Machine-learning estimates, not calculations

## alpha-aluminum(III) oxide, titanium-for-aluminum substitution adjacent to a lithium-for-aluminum substitution
ML-predicted HSE06 results
Eb (Li_Al⁰ + Ti_Al⁺ ⇌ (Li_Al-Ti_Al)⁺, positive if bound): 0.5 eV

## HfO₂ (hafnium(IV) oxide) (No. 29), scandium-for-hafnium substitution adjacent to a sodium-for-hafnium substitution
surrogate HSE06 results
Eb (Fermi level at the host's own trapped hole's level, positive if bound): 0.24 eV

## 4H-carborundum (No. 186), titanium-for-carbon substitution adjacent to a lutetium-for-silicon substitution
ML-estimated HSE06 results
Eb (Lu_Si⁺ + Ti_C²⁺ ⇌ (Lu_Si-Ti_C)³⁺, positive if bound): 1.55 eV